These calculated values have been blurred a little, so none is exact

| compound | symmetry | case | functional | remark | result |
|---|---|---|---|---|---|
| beta-Si3N4 | P63/m, no. 176 | C–Ti complex (C_{N}–Ti_{Si}) | approximate hybrid DFT (HSE06) | - | transition level above valence band (-1/-2) 4.93 eV |
| α-SnO | - | K–Y complex (K_{Sn}–Y_{Sn}) | approximate hybrid DFT (HSE06) | - | binding energy (positive if they attract) (Fermi level at mid-gap) -0.14 eV |
| zinc-blende GaP | - | interstitial Al (Al_{i}) diffusion, q=+3 | approximate DFT (r2SCAN) | - | migration barrier (in all three dimensions) 1.15 eV |
| cuprite Cu2O | - | Na–vacancy complex (Na_{Cu}–V_{Cu}) | approximate hybrid DFT (HSE06) | the host may rearrange around v_Cu(0) | binding energy (positive if they attract) (Fermi level at the valence band's top) 0.13 eV |
| monoclinic HfO2 | - | Ba–Nb complex (Ba_{Hf}–Nb_{Hf}) | approximate hybrid DFT (HSE06) | the host may rearrange around Ba_Hf–Nb_Hf(+1) | transition level above valence band (+1/-1) 1.35 eV |
| SiC | P63mc | Al migration by the interstitial mechanism, 4H, charge +3 | approximate hybrid DFT (HSE06) | - | migration barrier (within the (0 0 1) plane) 2.29 eV |
| wurtzite ZnO | - | Li–Li complex (Li_{Zn}–Li_{Zn}) | approximate hybrid DFT (HSE06) | Li_Zn probably holds its hole too weakly here | binding energy (positive if they attract) (Fermi level at the conduction band's bottom) -0.48 eV |
| diamond cubic Si | Fd-3m, no. 227 | B–Bi complex (B_{Si}–Bi_{Si}) | approximate hybrid DFT (HSE06) | - | binding energy (positive if they attract) (Fermi level at mid-gap) 0.83 eV |
| rock-salt ZrN | - | interstitial C (C_{i}) diffusion | approximate DFT (r2SCAN) | - | migration barrier (in all three dimensions) 1.94 eV |
| monoclinic ZrO2 | - | Ge–Ge complex (Ge_{Zr}–Ge_{Zr}) | approximate hybrid DFT (HSE06) | - | transition level above valence band (0/-2) 4.09 eV |
| β-Ga2O3 | C2/m, no. 12 | Al–C complex (Al_{Ga}–C_{O}) | approximate hybrid DFT (HSE06) | Al_Ga–C_O(+4) has rearranged away from the named sites | binding energy (positive if they attract) (Al_Ga(0) + C_O(+4) → Al_Ga–C_O(+4)) 0.1 eV |
| molybdenite (MoS2) | P63/mmc, no. 194 | F–vacancy complex (F_{S}–V_{S}) | approximate hybrid DFT (HSE06) | - | binding energy (positive if they attract) (between neutral defects) 0.21 eV |
| wurtzite GaN | P63mc | As on N's site next to interstitial N | approximate hybrid DFT (HSE06) | - | binding energy (positive if they attract) (between neutral defects) -0.18 eV |
| ZnTe | F-43m | Ni migration by the interstitial mechanism, zinc-blende, charge +1, unpaired electrons: 1 | approximate DFT (r2SCAN) | By the program's test, r2SCAN's top is a crossing of two electronic states, and not a smooth saddle | migration barrier (in all three dimensions) 0.28 eV |
| w-AlN | - | Be–vacancy complex (Be_{Al}–V_{Al}) | approximate hybrid DFT (HSE06) | Be_Al–v_Al(+1) can rearrange into a lower defect; the host may rearrange around Be_Al–v_Al(+1); Be_Al–v_Al can rearrange into a lower defect; v_Al can rearrange into a lower defect | binding energy (positive if they attract) (Be_Al(0) + v_Al(+1) → Be_Al–v_Al(+1)) 0.8 eV |
| 2H-WSe2 | - | Mo–vacancy complex (Mo_{W}–V_{Se}) | approximate hybrid DFT (HSE06) | - | binding energy (positive if they attract) (Fermi level at the valence band's top) 0.25 eV |
| orthorhombic YF3 | - | interstitial Ti (Ti_{i}) diffusion, q=+4 | approximate hybrid DFT (HSE06) | - | migration barrier (along [0 1 0]) 1.06 eV |
| bixbyite Sc2O3 | - | interstitial C (C_{i}) diffusion, q=-2 | approximate hybrid DFT (HSE06) | - | migration barrier (in all three dimensions) 2.56 eV |
| ordered Hf0.5Zr0.5O2 | Pc, no. 7 | Ga–Ta complex (Ga_{Hf}–Ta_{Hf}), ordered arrangement of the alloy atoms | approximate hybrid DFT (HSE06) | - | transition level above valence band (-1/-2) 4.17 eV |
| tetragonal GeO2 | - | N–H complex (N_{O}–H_{i}) | approximate hybrid DFT (HSE06) | - | binding energy (positive if they attract) (N_O(0) + H_i(+1) → N_O–H_i(+1)) 0.55 eV |
| fluorite-type CaF2 | - | interstitial In (In_{i}) diffusion, q=+3 | approximate DFT (r2SCAN) | r2SCAN's barrier changed by -0.52 eV from the smaller supercell to the larger, so it may not be converged in the cell's size; In r2SCAN a form with the displaced host atom further from the guest, or the host further rearranged, lies up to 0.4 eV below the lowest compact form; The lowest form's or the saddle's largest moves, in the smaller cell and then in HSE06, add up to over 0.8 Å, so HSE06's value is less sure | migration barrier (in all three dimensions) 1.66 eV |
| θ-Al2O3 | C2/m, no. 12 | Mg–vacancy complex (Mg_{Al}–V_{Al}) | approximate hybrid DFT (HSE06) | the host may rearrange around Mg_Al–v_Al(+1); Mg_Al–v_Al can rearrange into a lower defect | transition level below conduction band (+1/-1) 5.09 eV |
| cubic Y2O3 | Ia-3 | N on O's site next to N on O's site | approximate hybrid DFT (HSE06) | - | transition level above valence band (+1/-2) 3.33 eV |
| TaN | P-6m2 | F migration by the interstitial mechanism, WC-type | approximate DFT (r2SCAN) | In r2SCAN a form with the displaced host atom further from the guest, or the host further rearranged, lies up to 1.2 eV below the lowest compact form | migration barrier (along [0 0 1]) 4.05 eV |
| hexagonal BN | - | interstitial Sb (Sb_{i}) diffusion, q=-1 | approximate hybrid DFT (HSE06) | The lowest form's or the saddle's largest moves, in the smaller cell and then in HSE06, add up to over 0.8 Å, so HSE06's value is less sure | migration barrier (within the (0 0 1) plane) 0.15 eV |
| alpha-quartz SiO2 | P3221, no. 154 | C–O complex (C_{Si}–O_{i}) | approximate hybrid DFT (HSE06) | - | binding energy (positive if they attract) (C_Si(0) + O_i(0) → C_Si–O_i(0)) 1.41 eV |
| rhombohedral LaAlO3 | R-3c | N on O's site next to Si on Al's site | approximate hybrid DFT (HSE06) | N_O–Si_Al(+5) may not be converged | binding energy (positive if they attract) (N_O(+4) + Si_Al(+1) → N_O–Si_Al(+5)) -0.21 eV |
| ZB GaAs | - | S–S complex (S_{As}–S_{As}) | approximate hybrid DFT (HSE06) | - | binding energy (positive if they attract) (S_As(+1) + S_As(+1) → S_As–S_As(+2)) 0.14 eV |
| zinc-blende ZnSe | - | N–vacancy complex (N_{Se}–V_{Zn}) | approximate hybrid DFT (HSE06) | N_Se–v_Zn can rearrange into a lower defect | binding energy (positive if they attract) (Fermi level at the conduction band's bottom) -2 eV |
| cubic diamond (C) | - | Mg–Sn complex (Mg_{C}–Sn_{C}) | approximate hybrid DFT (HSE06) | - | binding energy (positive if they attract) (Mg_C(-1) + Sn_C(0) → Mg_C–Sn_C(-1)) 2.63 eV |
| zircon-type HfSiO4 | - | B–Ti complex (B_{Si}–Ti_{Hf}) | approximate hybrid DFT (HSE06) | the host may rearrange around B_Si–Ti_Hf(+1) | transition level above valence band (+1/0) 0.24 eV |